CaTeO3 [P21, monoclinic], (11-1) facet by ML-r2SCAN+rVV10 → E_surf 0.50 J/m2